Rough figures, taken from calculations and perturbed at random

According to approximate HSE06, the N–Mg complex (N_O–Mg_Zr) in baddeleyite (ZrO2) has a binding energy for Fermi energy at the conduction band edge (positive = bound) of -0.87 eV.
According to approximate HSE06, the Zr–Mg complex (Zr_Hf–Mg_Hf) in monoclinic HfO2 has a binding energy for Mg_Hf²⁻ + Zr_Hf⁰ ⇌ (Mg_Hf–Zr_Hf)²⁻ (positive = bound) of -0.32 eV.
At the approximate HSE06 level, the In–C complex (In_Ga–C_N) in GaN shows a binding energy for Fermi energy at mid-gap (positive = bound) of 0.14 eV.
According to approximate HSE06, the vacancy–S complex (V_Si–S_O) in α-quartz SiO2 has a binding energy for neutral defects (positive = bound) of 6.65 eV.
At the approximate HSE06 level, the N–B complex (N_C–B_C) in 4H-SiC shows a binding energy for Fermi energy at mid-gap (positive = bound) of 0.46 eV.
At the approximate HSE06 level, the O–O complex (O_i–O_i) in Si shows a binding energy for neutral defects (positive = bound) of 0.45 eV.
At the approximate HSE06 level, the Li–Al complex (Li_Ga–Al_Ga) in β-Ga2O3 (C2/m) shows a binding energy for Al_Ga⁰ + Li_Ga¹⁻ ⇌ (Al_Ga–Li_Ga)¹⁻ (positive = bound) of 0.23 eV.